These calculated values have been blurred a little, so none is exact.

The entry for Be on In's site next to N on P's site in zinc-blende InP (F-43m) records the approximate HSE06 association energy for Be(In)′ + N(P)× → (Be(In)-N(P))′ (energy cost of separating the pair) as about -0.3 eV.
For a tin–lithium defect pair (Sn(Si)–Li(i)) in quartz (SiO2) (P3_221, No. 154), the association energy for neutral defects (energy cost of separating the pair) at the approximate HSE06 level of theory is about 2.1 eV.
For the MgSeTe (25% Te)/CdSSe (87.5% Se) heterojunction grown on GaSb(001), the CBM of the second layer relative to the first layer at the approximate HSE06 + SOC level of theory is about -1.49 eV.
In the approximate r2SCAN+rVV10 with HSE06 band edges description of cubic CdSe(110) contacted by TiAlN2(001) [rock salt (100)] (remark: this method failed a lab check: a barrier's change between two metals on one substrate), the ΦBn is -0.4 eV.
The approximate r2SCAN+rVV10 with HSE06 band edges result for the ΦBp of Te(10-10) contacted by ScSb(100) (remark: this method failed a lab check: a barrier's change between two metals on one substrate) is about 0.5 eV.
For a system consisting of Al4CO4(110) contacted by Ni2Si(001) (remark: this method failed a lab check: a barrier's change between two metals on one substrate), the approximate r2SCAN+rVV10 with HSE06 band edges ΦBp is about 2.85 eV.
If you need the (2-/0) thermodynamic transition level above the valence band edge for a magnesium–copper defect pair (Mg(Al)–Cu(i)) in α-Al2O3 (remark: the host may rearrange around Mg_Al–Cu_i(-2); Mg_Al–Cu_i can rearrange into a lower defect), approximate r2SCAN gives 7.4 eV.
What does approximate HSE06 give for the association energy for EF = Ev + Eg/2 (energy cost of separating the pair) of a strontium–vacancy defect pair (SrLa–VLa) in A-La2O3? about -0.51 eV.
For reference, the approximate r2SCAN E_mig for 3D diffusion for Au migration by the vacancy mechanism in CoSi2 (Fm-3m, fluorite-type, on Co's site, paired with a vacancy of Co) is about 2.6 eV.
The short answer is that the approximate r2SCAN+rVV10 with HSE06 band edges VBM of the film relative to the substrate for the InGaO3(10-10)/CuInO2(01-12) heterojunction is -2.13 eV.
Density functional theory with approximate r2SCAN with hybrid band edges puts the ΔEv (barrier for holes) for amorphous Al0.5Sn0.5O1.5N0.17 on 4H-SiC (remark: a learned potential made the glass) at about 1.85 eV.
Result for interfacial N-site Se in the In0.25Ga0.75N/GaN(0001) heterostructure (sheet concentration of 2.85×10¹⁴ atoms/cm²), approximate r2SCAN level, partition energy in In0.25Ga0.75N relative to GaN: about -0.29 eV.
Note that the approximate r2SCAN segregation energy relative to bulk germanium for Mg in place of Ge or Si at the interface of Ge on Si0.25Ge0.75(001) (1.59×10¹⁴ per cm²) (remark: the alloy is an ordered stand-in) is 0.03 eV.
Here the association energy for neutral defects (energy cost of separating the pair) for a tungsten–zinc defect pair (WIn–ZnGa) in InGaZnO4 (P2/m, No. 10, alloy in an ordered configuration) is given by approximate HSE06 as about 2.3 eV.
